These notes report only estimates from a machine-learned model of what the named methods would give, not calculations or measurements. Some random noise has been added.

Modelling a defect pair of a sulfur interstitial and a nickel interstitial (S_i–Ni_i) in zinc-blende Si0.5Ge0.5 (an ordered alloy) with ML-predicted HSE06, one finds that the pairing energy for neutral pair from neutral constituents (isolated defects minus complex) is 1.38 eV.
Turning to a vacant site bordered by two Mg in substitutional positions in Ge with N at an interstitial site attached (remark: all defects neutral), the ML-predicted HSE06 stepwise interstitial binding energy amounts to 3.9 eV.
The predicted capture energy (drop in energy on adding one neutral interstitial to the neutral cluster) for an interstitial N atom added to a vacancy with two C on neighbouring lattice sites in diamond-cubic Ge (#227), using ML-predicted HSE06, is 3.6 eV.
The complex binding energy (neutral defects, isolated defects minus complex) that ML-predicted HSE06 assigns to a Sc substitutional on Ge complexed with a Ru substitutional on Ge in zinc-blende SiGe (an ordered alloy) is 1.1 eV.
The value we adopt for the ML-predicted HSE06 binding energy E_b (energy cost of separating the pair) for neutral pair from neutral constituents of the Na_Si–V_Si complex in zinc blende Si₀.₅Ge₀.₅ (alloy with ordered site occupancy) is 2.2 eV.
